- a-(B2O3)0.492(Ta2O5)0.175(HfO2)0.333: ML-r2SCAN+rVV10 (remark: a learned potential made the glass) dens. 5.0 g/cc
- a-Ge19Te46Se35: ML-r2SCAN+rVV10 (remark: a learned potential made the glass) dens. 4.9 g/cc
- a-Si0.69Al0.31O0.903N0.628: ML-r2SCAN+rVV10 (remark: a learned potential made the glass) dens. 2.8 g/cc
- Fe58W6B36 metallic glass: ML-r²SCAN (remark: a learned potential made the glass) dens. 8.1 g/cc
- a-(SiO2)0.602(TiO2)0.261(Y2O3)0.074(B2O3)0.062: ML-r2SCAN+rVV10 (remark: a learned potential made the glass) dens. 2.9 g/cc
- Nb44Fe20Si7P29 metallic glass: ML-r²SCAN (remark: a learned potential made the glass) dens. 7.0 g/cc
- amorphous La88B12 oxynitride with 79% N: ML-r2SCAN+rVV10 (remark: a learned potential made the glass) dens. 6.0 g/cc
- a-Zr44Se21S35: ML-r2SCAN+rVV10 (remark: a learned potential made the glass) dens. 5.2 g/cc